# Surrogate-model predictions for real and hypothetical materials (not simulated directly)

Calculations on strontium hexafluoroaurate [No. 5] with ML-r2SCAN and r2SCAN+rVV10 yield a static dielectric constant ε0 of 4.53.
Calculations on RbSc(SO4)2 [P-3m1] with ML-DFT (r2SCAN) yield a static dielectric constant ε0 of 7.1.
With ML-r2SCAN and r2SCAN+rVV10, we obtain for BO3Br [No. 19] a static dielectric constant ε0 of 6.12.
With ML-r2SCAN and HSE06, we obtain for CoNbF6 [No. 12] a static dielectric constant ε0 of 5.80.
With ML-DFT (r2SCAN), we obtain for MgZnSi2P4 [I-4] a static dielectric constant ε0 of 10.7.
With ML-DFT (r2SCAN), we obtain for Ac2ONBr [No. 119] a static dielectric constant ε0 of 20.3.
With ML-r2SCAN+U, with PBEsol+U's ε∞, we obtain for Fr5K5Mn6Sb4O20 [No. 58] a static dielectric constant ε0 of 11.1.
With ML-r2SCAN and r2SCAN+rVV10, we obtain for LaPuSe3 [Pnma] a static dielectric constant ε0 of 21.3.
Calculations on defect pyrochlore silver antimonate with ML-DFT (r2SCAN) yield a static dielectric constant ε0 of 12.9.
Calculations on BaNaNd3ZrSiS10 [P-1] with ML-DFT (r2SCAN) yield a static dielectric constant ε0 of 16.4.
Calculations on DySb3S6 [No. 11] with ML-r2SCAN+rVV10 and PBEsol+U yield a static dielectric constant ε0 of 34.5.
Calculations on Hf2B2O7 [No. 2] with ML-r2SCAN and HSE06 yield a static dielectric constant ε0 of 14.1.
With ML-DFT (r2SCAN), we obtain for Sb3TaO7 [No. 2] a static dielectric constant ε0 of 42.2.
Calculations on Na4Cu(CN2)3 [No. 229] with ML-DFT (r2SCAN) yield a static dielectric constant ε0 of 8.3.
Calculations on As4(P2S6)3 [No. 223] with ML-r2SCAN and r2SCAN+rVV10 yield a static dielectric constant ε0 of 8.1.
Calculations on AgZn2InS4 [No. 121] with ML-DFT (r2SCAN) yield a static dielectric constant ε0 of 9.0.